Approximate values: calculated results with some random noise added.

Modelling Te on Si's site next to Zn on Si's site in diamond cubic Si (Fd-3m) with approximate HSE06, one finds that the binding energy (positive if they attract) (between neutral defects) is about 3.13 eV.
The approximate HSE06 data give the binding energy (positive if they attract) (between neutral defects) for Zr-site Sr neighboring Zr-site Nb in monoclinic ZrO2 (P21/c, No. 14) (remark: the host may rearrange around Sr_Zr(0)) as 2.94 eV.
For reference, the approximate HSE06 binding energy (positive if they attract) (between neutral defects) for a Cu interstitial defect neighboring O-site C in α-quartz SiO2 (P3221, No. 154) is about 4.5 eV.
Turning to a H interstitial defect neighboring a H interstitial defect in monoclinic HfZrO4 (Pc, No. 7, ordered alloy phase), the approximate HSE06 binding energy (positive if they attract) (between neutral defects) amounts to 2.59 eV.
